A fitted model's guesses (not first-principles results)

[ML-r2SCAN+rVV10 with HSE06 band edges] Cmcm CaSO4(001) on Pnna GeAsSe(001): conduction offset (film less substrate) = 3.92 eV